Surrogate-model predictions

We ran surrogate r2SCAN+rVV10 on cubic LiZnP(110)/tetragonal CuGaSe2(103) and found that its work of separation is 0.75 J/m². We ran surrogate r2SCAN+rVV10 on Pm-3m LaCd(100) on P63/mmc Ti2InN(0001) and found that its work of separation is 2.77 J/m². We ran surrogate r2SCAN+rVV10 on hexagonal YGa2(10-11)/hexagonal ThNi2(10-10) and found that its work of separation is 3.35 J/m². When cubic Cu(111)/orthorhombic SrSn(010) is calculated with surrogate r2SCAN+rVV10, the work of separation is 1.46 J/m². We ran surrogate r2SCAN+rVV10 on cubic HfC(100)/orthorhombic HfSi(001) and found that its work of separation is 2.4 J/m². When I-42d AgAlS2(110) on P-3m1 HfS2(0001) is calculated with surrogate r2SCAN+rVV10, the work of separation is 0.21 J/m². We ran surrogate r2SCAN+rVV10 on orthorhombic ScGe(001)/cubic VRh3(100) and found that its work of separation is 3.59 J/m². When cubic RuTe2(100)/tetragonal BaTiO3(100) is calculated with surrogate r2SCAN+rVV10, the work of separation is 0.52 J/m². When P63/mmc Mg(10-10) on Fddd BaAu2P4(001) is calculated with surrogate r2SCAN+rVV10 (remark: this method failed a lab check: work of separation), the work of separation is 1.69 J/m². When I4/mmm NbPd3(001) on I-43d Y2C3(100) is calculated with surrogate r2SCAN+rVV10, the work of separation is 2.88 J/m². We ran surrogate r2SCAN+rVV10 on Im-3m Ta(110) on R-3m KSmS2(10-14) (remark: this method failed a lab check: work of separation) and found that its work of separation is 1.6 J/m². We ran surrogate r2SCAN+rVV10 on tetragonal CrO2(110)/orthorhombic Ag2BaSnS4(010) (remark: this method failed a lab check: work of separation) and found that its work of separation is 0.68 J/m².